None of the values below was calculated or measured; each is a machine-learned estimate of what the named method would yield. Some random noise has been added.

The ML-estimated HSE06 result for the binding energy (neutral pair relative to its separate neutral parts, positive if bound) of Nb at a site normally held by Al as a nearest neighbour of interstitial Au in LaAlO3 (R-3c) is 4.17 eV.
Estimated work of separation after relaxation for the Os(0001)/YF3(001) (β-YF3 structure) boundary decorated with 3/4 ML of S (remark: this method failed a lab check: a work of adhesion's change between two substrates) (ML-estimated r2SCAN+rVV10): 0.5 J/m2.
With ML-estimated r2SCAN, the interfacial dopant segregation energy for an extra Nb atom between lattice sites at the SiGe(001) face beneath a layer of HfGe (remark: an idealized interface) is -2.5 eV.
Going by ML-estimated r2SCAN, the segregation energy for an extra vanadium atom between lattice sites at an interface site in the ErS/Si(111) stack (remark: an idealized interface) should be -1.7 eV.
For the interfacial segregation energy of the Zr5Ge3/Si(111) interface with Te substituting for Si (remark: an idealized interface), ML-estimated r2SCAN yields -2.07 eV.
Evaluating the pairing energy (isolated neutral defects minus neutral pair, positive if bound) for an interstitial Zr atom and Pt occupying one Si site on neighbouring sites in 3C-SiC with ML-estimated HSE06 gives 5.28 eV.
Note on the 1NN complex of S on the Ge sublattice with a substitutional vanadium atom in germanium: association energy (energy released on pairing, with all species neutral) with ML-estimated HSE06 is 1.5 eV.
